ML estimates for known or invented materials.

Zn2GaAu2 (I2_12_12_1), (102) slab | ML-r2SCAN | surface energy: 0.79 J/m2
Tb4U9Fe2Co28Ni15 (R-3m), (10-11) slab | ML-r2SCAN | surface energy: 2.04 J/m2